Properties predicted by machine learning (not simulated directly)

Ru(10-11)/single-layer PtSe<sub>2</sub>
functional: ML-r²SCAN+rVV10
unrelaxed work of adhesion: 2.15 J/m2

crystalline HfVN2 on amorphous Al2O3 with 7 O/nm² between them
functional: ML-r2SCAN
remark: a learned potential made the glass
unrelaxed W<sub>sep</sub>: 3.63 J/m2

Y<sub>2</sub>Mg<sub>3</sub>P<sub>4</sub> (R-3m)
functional: ML-r2SCAN
incompressibility: 74 GPa

In6Co6Ag4Pd3 (I4/mmm)
functional: ML-r2SCAN
predicted bandgap: 0.00 eV

Sr<sub>5</sub>Ge<sub>3</sub>/ZnO(0001) Schottky contact
functional: ML-r²SCAN with HSE06 band edges
remark: this method failed a lab check
Schottky barrier Φ<sub>n</sub>: -0.59 eV

antimonic oxide (P2<sub>1</sub>2<sub>1</sub>2<sub>1</sub>), Se<sub>Sb</sub> center
functional: ML-r²SCAN with HSE06 band edges
remark: further charges may be stable
charge-state transition level (+/0) referenced to the VBM: 2.34 eV

NiMnF<sub>4</sub> (I4<sub>1</sub>md)
functional: ML-r²SCAN+U and HSE06
static ε<sub>r</sub>: 6.14

In0.4375Al0.5625As/Al0.875Ga0.125As on In0.875Al0.125As(110)
functional: ML-HSE06+SOC
remark: this method failed a lab check
valence band step from the second layer to the first layer: 0.03 eV

WSi<sub>2</sub>(101)/NbBO<sub>4</sub>(110) Schottky contact
functional: ML-r²SCAN+rVV10 with HSE06 band edges
remark: this method failed a lab check
Schottky barrier Φ<sub>n</sub>: 0.48 eV

I-4 Cu2ZnSnSe4(100) on Fd-3m ZnGa2O4(100)
functional: ML-r²SCAN+rVV10 with HSE06 band edges
valence band step from the substrate to the film: 3.46 eV

GeS bilayer
functional: ML-r²SCAN+rVV10
remark: this method failed a lab check
work of adhesion (W<sub>ad</sub>): 0.461 J/m2

Ta<sub>3</sub>BeCo<sub>2</sub>O<sub>3</sub> (P4/nmm)
functional: ML-r2SCAN
predicted bandgap: 0.00 eV

MgPtAl3 (P21/m)
functional: ML-r2SCAN
Drude plasma energy ħΩ_p: 5.38 eV

Cr<sub>4</sub>CoIrPt<sub>2</sub> (P2<sub>1</sub>/m)
functional: ML-r2SCAN
Drude plasma energy ħΩ_p: 2.77 eV

Hf<sub>9</sub>Ti<sub>2</sub>Zn<sub>6</sub>W<sub>10</sub> (I4mm)
functional: ML-r2SCAN
intrinsic resistivity at 300 K: 43.8 micro-ohm cm

VSiSb (P4/nmm), (211) surface plane
functional: ML-r2SCAN
E<sub>vac</sub> − E<sub>F</sub>: 4.57 eV